* ZrRu on AlGaN2(0001): ML-r2SCAN meta-GGA areal energy density of the interface 1.5 J m-2
* tetragonal PbSrTl2Si2Te6 (space group P4/mmm): ML-r2SCAN+rVV10 heat of formation -0.5 eV per atom
* Ni57Al26B17 glass: ML-r2SCAN meta-GGA (remark: a learned potential made the glass; the modulus is about 15% above a fully relaxed glass's) E 142 GPa
* Co55Al35Cr6Ta4 glass: ML-r2SCAN meta-GGA (remark: a learned potential made the glass) density ρ 7.0 g/cm^3
* amorphous B0.6Si0.4O1.7/Ge7Sn stack: ML-r2SCAN with hybrid band edges (remark: a learned potential made the glass; this method failed a lab check) conduction band offset Ec(insulator) − Ec(semiconductor) 4.9 eV
* AlN (000-1) with a CoSn2 overlayer: ML-r2SCAN with HSE06 band edges (remark: this method failed a lab check) n-type Schottky barrier 3.3 eV
* (110)-oriented tetragonal BaGa2O6 surface (space group P42/mnm): ML-r2SCAN meta-GGA surface formation energy 0.5 J m-2
* diamond (111) with a Zr2Cu overlayer: ML-r2SCAN meta-GGA areal energy density of the interface 2.2 J m-2
* Sm2YAu3Sb4 (space group I-42d): ML-r2SCAN meta-GGA shear modulus G 40 GPa
* amorphous As20Te25Se55: ML-r2SCAN+rVV10 (remark: a learned potential made the glass) density ρ 4.8 g/cm^3
* trigonal ZnCa2F6 (space group P-31m): ML-r2SCAN+rVV10 heat of formation -3.7 eV per atom
* tetragonal MoNi2CdBa2O8 (space group P4/mmm): ML-HSE06 hybrid DFT predicted Eg 1.7 eV
* orthorhombic Hf2YF11 (space group Ibam): ML-r2SCAN meta-GGA predicted Eg 7.4 eV
* (210)-oriented orthorhombic BeGd2CaO5 surface (space group Pna21): an ML model of the study of adsorption in HSE06 (starting from r2SCAN's structures) HSE06 adsorption energy of CO -0.7 eV
* stack of two MnGa2S4 monolayers: ML-r2SCAN+rVV10 (remark: this method failed a lab check) work of adhesion (Wad) 0.30 J m-2
* (10-12)-oriented trigonal Ir7NiFe4 surface (space group P-3m1): ML-r2SCAN meta-GGA E_vac − EF 5.2 eV
* orthorhombic Pd6Cu4Ga3Zn6Sr14 (space group Pnma): ML-r2SCAN meta-GGA free-carrier plasma frequency 1.9 eV
* amorphous 72ZnO·21SnO2·7ZrO2: ML-r2SCAN+rVV10 (remark: a learned potential made the glass) density ρ 5.9 g/cm^3
* Y2Au on AlGaN2(000-1): ML-r2SCAN meta-GGA areal energy density of the interface 0.0 J m-2
* orthorhombic PdCa3As2 (space group Pnma): ML-HSE06+D3 static relative permittivity 20
* KTaO3/BaSnO3 heterojunction, (001) orientation, at the in-plane lattice constant of BiScO3: an ML model of a dielectric-dependent hybrid + spin-orbit coupling (remark: this method failed a lab check) valence band offset Ev(first layer) − Ev(second layer) 0.4 eV
* orthorhombic Ir2MnY3Ca2 (space group Cmcm): ML-r2SCAN meta-GGA predicted Eg 0.0 eV
* monoclinic CrBiSe2 (space group P2/c): ML-HSE06 hybrid DFT predicted Eg 0.0 eV
* (110)-oriented cubic Ba3GeO surface (space group Pm-3m): ML-r2SCAN+rVV10 surface formation energy 0.6 J m-2